Machine-learning estimates, not calculations

Calculations on I on O's site next to interstitial Be in β-Ga2O3 with surrogate HSE06 (remark: shallow levels aren't counted) yield a ε(+5/+3) above the valence band maximum of 0.24 eV.
Calculations on Sn on N moving with a neighbouring V_N in rock-salt ZrN with surrogate r2SCAN yield a migration barrier of 4.7 eV.
With ML-estimated HSE06, we obtain for Li on Zn's site next to Sn on Zn's site in ZnTe (F-43m) (remark: shallow levels aren't counted) a E(+1/-1) − E_VBM of 1.25 eV.
Calculations on vacancy-mediated Re_Si (V_Si partner) in charge state -2 in SiC (P63mc) (4H) with surrogate HSE06 yield a rate-limiting migration barrier of 3.36 eV.
With ML-r2SCAN, we obtain for Co interstitial in charge state +3 in bulk hexagonal BN a migration energy of 0.63 eV.
With surrogate HSE06, we obtain for the In_Zr-Be_i pair in m-ZrO2 (remark: shallow levels aren't counted) a +2/+1 level relative to the VBM of 0.17 eV.
With ML-predicted r2SCAN, we obtain for W_int in the +6 charge state in GeO2 (α-quartz) a migration barrier of 1.78 eV.
With ML-predicted HSE06, we obtain for one Sn atom in place of a host Si atom and interstitial N side by side in α-quartz SiO2 (remark: shallow levels aren't counted) a location of ε(+1/0) above the valence band edge of 2.58 eV.
Calculations on the Mg_Al-W_Al complex in wurtzite AlN with estimated HSE06 (remark: shallow levels aren't counted) yield a transition level above valence band (+2/+1) of 2.06 eV.
Calculations on Br_i^+1 in zinc-blende GaP with ML-predicted HSE06 yield a long-range migration barrier of 1.35 eV.
With estimated HSE06, we obtain for Sr at an Al site paired with Zr substituting for Al in corundum (Al2O3) a binding energy of the pair in charge state +2 of 0.15 eV.
Calculations on La replacing an In atom next to a Re atom occupying an In site in InGaZnO4 (P2/m) (an ordered alloy) with ML-predicted HSE06 yield a complex binding energy for total charge 0 of 0.21 eV.